Machine-learning estimates, not calculations

* Be(0001) on BaWO4(001) (scheelite structure): surrogate r²SCAN+rVV10 (remark: this method failed a lab check: a work of adhesion's change between two substrates) work of separation 0.52 J/m²
* ThSe2(001) [Pnma]/BN(0001) [P6_3/mmc] junction: surrogate r²SCAN+rVV10 work of separation 0.3 J/m²